formula & space group & case & theory & result \\
\hline
TiGeSi (010) & Cmcm & - & ML-RPBE & E_ad of N using RPBE 0.1 eV \\
Hf₆Ge₅ (001) & Ibam & - & ML-RPBE & E_ad of O using RPBE -2.5 eV \\
La₂AsO₂ (103) & I4/mmm & - & an ML model of the study of adsorption in HSE06+D4 (starting from r²SCAN's structures) & E_ads(H) from HSE06+D4 -0.2 eV \\
BiAl3Se2 & I4/mmm & (110) surface & an ML model of the study of adsorption in HSE06 (starting from r²SCAN's structures) & adsorption energy E_ads of H at the HSE06 level -0.2 eV \\
PdTe (0001) & R3̄m & - & ML-RPBE & E_ad of H using RPBE 0.5 eV \\
CaSn₄ (0001) & R3̄m & - & an ML model of the study of adsorption in HSE06+D4 (starting from r²SCAN's structures) & adsorption energy E_ads of OH calculated using HSE06 with the D4 dispersion correction -0.1 eV \\
Hf₂Ce₂N₃ (311̄) & C2/m & - & ML-RPBE & E_ad of H using RPBE -0.7 eV \\
Ti₃Mg₂₅ (0001) & R3̄m & - & an ML model of the study of adsorption in HSE06+D4 (starting from r²SCAN+rVV10's structures) & E_ads(O) from HSE06+D4 -2.0 eV \\
Ca₂Al₉Zn₅Pd₄ (100) & Pnma & - & ML-r2SCAN & adsorption energy of CH₃ calculated with the r²SCAN functional 0.1 eV \\
TmNi₄Ge (010) & Cmmm & - & ML-RPBE & ΔE_ads(OH) at the RPBE level -1.5 eV \\
MnAg3 & Imma & (103) surface & ML-r2SCAN & E_ads(H) from r2SCAN 0.0 eV \\
Cu₂CdSnTe₄ (110) & I4̄ & - & an ML model of the study of adsorption in HSE06 (starting from r²SCAN's structures) & CO adsorption energy (HSE06) -0.5 eV \\
MgRh₂Si (001) & P4/mmm & - & ML-RPBE & E_ad of H using RPBE -0.3 eV \\
NSb₃Se₆ (102̄) & P2₁/m & - & an ML model of the study of adsorption in HSE06 (starting from r²SCAN's structures) & adsorption energy E_ads of O at the HSE06 level 1.7 eV \\
Hf₄Ag₂N (111) & Fd3̄m & - & an ML model of the study of adsorption in HSE06 (starting from r²SCAN's structures) & CO adsorption energy (HSE06) -3.6 eV \\
Sc4HC2SbO & P63mc & (10-13) surface & ML-RPBE & ΔE_ads(OH) at the RPBE level -1.7 eV \\
Li₂SrZn (213̄1) & R3m & - & ML-RPBE & E_ad of H using RPBE -0.5 eV \\
YCuSn (101̄0) & P6₃/mmc & - & ML-RPBE & ΔE_ads(OH) at the RPBE level -2.0 eV \\
BaIr₂Ge₂ (112) & I4/mmm & - & ML-RPBE & ΔE_ads(CO) at the RPBE level -2.0 eV \\
Sr₃InN₃ (100) & P2₁/c & - & an ML model of the study of adsorption in HSE06 (starting from r²SCAN+rVV10's structures) & adsorption energy E_ads of S at the HSE06 level -1.9 eV \\
V6CrGa & R-3m & (11-20) surface & ML-RPBE & E_ad of H using RPBE -0.9 eV \\
YMnB₂ (010) & Pnma & - & ML-RPBE & E_ad of H using RPBE -0.9 eV \\
SrY₃GaO₃ (100) & Pm3̄m & - & ML-RPBE & E_ad of O using RPBE -2.3 eV \\
ZrIrSn (112̄0) & P6̄2m & - & an ML model of the study of adsorption in HSE06+D4 (starting from r²SCAN's structures) & E_ads(F) from HSE06+D4 -2.2 eV \\